Output of a DFT surrogate for possibly hypothetical materials.

rhombohedral Al<sub>2</sub>MgPd<sub>4</sub>Zn [R-3, No. 148] / ML-r²SCAN / interband ε2 (1.5 eV) 2.65